Surrogate-model predictions for known or invented materials (not first-principles results):

crystal & symmetry & system & method & ionisation energy [eV] \\
\hline
tetragonal Li2 Na1 O4 V1 & #82 & (121) face, from the bulk band edges & ML-r2SCAN meta-GGA & 6.8 \\
tetragonal Ba2 Fe4 O13 S1 Te1 & #96 & (102) face, from the bulk band edges & ML-r2SCAN meta-GGA & 5.5 \\
monoclinic O5 Pd1 S2 & #15 & (110) face, from the bulk band edges & ML-r2SCAN+rVV10 & 6.0 \\
SbPS3 & Pnma & (001) surface, from the bulk band edges & ML-HSE06 hybrid DFT & 6.0 \\
Ba2CaWO6 & C2/m & (201) surface, from the bulk band edges & ML-r2SCAN meta-GGA & 4.3 \\
orthorhombic Ce2 S5 Si1 & #44 & (100) face, from the bulk band edges & ML-r2SCAN meta-GGA & 4.9 \\
orthorhombic As1 Bi1 Ca2 O6 & #36 & (110) face, from the bulk band edges & ML-r2SCAN meta-GGA & 5.5 \\
orthorhombic Ga2 S1 Te2 & #44 & (110) face, from the bulk band edges & ML-HSE06 hybrid DFT & 6.1 \\
triclinic C$_{12}$H$_{11}$NO$_7$ & #2 & (-111) face, from the bulk band edges & ML-r2SCAN meta-GGA & 6.1 \\
monoclinic Ca2 Ga2 H1 Mn1 O13 Si3 & #11 & (100) face, from the bulk band edges & ML-r2SCAN+U & 6.1 \\
triclinic Cd1 Mn2 O6 U1 & #2 & (001) face, from the bulk band edges & ML-HSE06 hybrid DFT & 5.4 \\
orthorhombic Be1 Ge1 N2 & #33 & (010) face, from the bulk band edges & ML-HSE06 hybrid DFT & 6.9 \\
orthorhombic Ga1 Li1 O4 Pd1 & #74 & (110) face, from the bulk band edges & ML-HSE06 hybrid DFT & 7.1 \\
hexagonal La1 Mg2 P3 Zn1 & #194 & (10-10) face, from the bulk band edges & ML-r2SCAN+rVV10 & 4.4 \\
triclinic Li2 O22 Pa6 Pt1 V2 & #2 & (001) face, from the bulk band edges & ML-r2SCAN meta-GGA & 5.7 \\
orthorhombic Ca3 In1 N3 & #63 & (111) face, from the bulk band edges & ML-r2SCAN meta-GGA & 3.0 \\